Surrogate-model predictions

When manganese hopping between interstitial positions in tetragonal ZrO₂ (2+ charge state) is calculated with ML-estimated r²SCAN, the migration barrier is 2.17 eV.